Task: estimate the ML-r2SCAN result for the monoclinic NiHf2P(10-1) surface [P21/m].
Answer: energy of hydrogen adsorption with the regularized-restored SCAN (r²SCAN) functional -0.9 eV

Q: What does ML-r2SCAN give for orthorhombic Cu4Hf3Si4 [Immm]?
A: The ρ(300 K) is 38 micro-ohm cm.

Q: What does ML-r²SCAN+rVV10 with HSE06 band edges give for CuZn(110) on a ZnF2(110) substrate?
A: The Schottky barrier height for electrons is 1.3 eV.

Task: estimate the ML-r2SCAN result for AuAlHfO4 [P-3m1].
Answer: static dielectric constant ε_0 13